ML-DFT-r2SCAN gives the (001) surface of NaAgO (P4/nmm) a surface energy of 0.4 J/m2.